Output of a DFT surrogate (not simulated directly).

ML-r²SCAN run on Ni4Al5 in Fmmm finished: predicted band gap = 0.0 eV
ML-PBEsol + SOC run on Ir3Sc in Pm-3m finished: room-temperature resistivity = 24 micro-ohm cm
ML-r²SCAN run on non-crystalline 58.1ZnO·34.4SnO2·7.5Al2O3 (remark: a learned potential made the glass) finished: dielectric constant κ (static) = 13
ML-r²SCAN run on Au5Bi5In3Ca2 in P-3m1, (01-12) surface plane finished: work function Φ = 4.0 eV
ML-r2SCAN+rVV10 run on silver monobromide (AgBr) in C2/c, (010) surface plane finished: VBM depth below vacuum = 6.1 eV
ML-r²SCAN run on non-crystalline Si0.68Y0.32O1.12N0.48 (remark: a learned potential made the glass) finished: dielectric constant κ (static) = 10
ML-r2SCAN+rVV10 run on ZnCuTeI in R3m finished: electron band mass = 0.17 mₑ
ML-r²SCAN run on PdSc3C in I4/mcm finished: plasma frequency ω_p = 2.5 eV